Approximate values from a learned model for possibly hypothetical materials (not first-principles results):

Ba2C6N [P-3m1] was studied in ML-r2SCAN, where its electrical resistivity at 300 K equals 14.8 uOhm cm.
W₃V₂O₁₄ [P2₁/m] was studied in ML-r2SCAN+U, where its effective mass of electrons equals 0.87 mₑ.
Within ML-r2SCAN with HSE06 band edges, an Y₅Si₃ contact on α-Ga₂O₃(0001) (remark: this method failed a lab check) is found to have a φBn of -0.04 eV.
Tl3Sn on amorphous HfO2 was studied in ML-r2SCAN (remark: a learned potential made the glass), where its work of separation with slabs frozen at the interface geometry equals 0.30 J/m^2.
melt-quenched amorphous W₁₀.₆Nb₁₀.₃Ta₆.₂O₇₂.₉ was studied in ML-r2SCAN+rVV10 (remark: a learned potential made the glass), where its material density equals 5.14 g cm⁻³.
C₂₀H₁₈O₈ [P-1] was studied in ML-r2SCAN+rVV10, where its effective mass of electrons equals 5.3 mₑ.
Siᵢ diffusion in IrSr₂Si₃ [P6₃/mmc] (path: the easiest) was studied in ML-r2SCAN on a learned potential's paths, where its activation energy for migration equals 0.88 eV.
MgBeSe₂O₈ [C2] was studied in an ML model of an optimally tuned hybrid with spin-orbit coupling, where its predicted band gap equals 8.31 eV.